A fitted model's guesses for possibly hypothetical materials (not first-principles results).

Formula, Symmetry, Method, Result
Yb5In3, #140, ML-DFT (r2SCAN), atomization energy per atom 2.73 eV/atom
BaIn5Sn2Te5, #25, ML-DFT (r2SCAN), specific heat at constant volume at 298 K 0.200 J g⁻¹ K⁻¹
Cu4Pd7, #2, ML-DFT (r2SCAN), bulk modulus (K) 175 GPa
BaMgZn4In4Co2, #160, ML-DFT (r2SCAN), spin polarisation at the Fermi level -10 %
ZnIn2Te2Se2, #5, ML-r²SCAN+rVV10 and r²SCAN, polaronic hole mass 0.363 m_0
Ni2AlB2, #65, ML-DFT (r2SCAN), elastic stiffness C33 358 GPa
AgNiF3, #3, ML-DFT (r2SCAN), Poisson coefficient 0.379
CuGaF4, #112, ML-DFT (r2SCAN), "maximum effective transverse piezoelectric coefficient e_31,f 0.258 C/m2"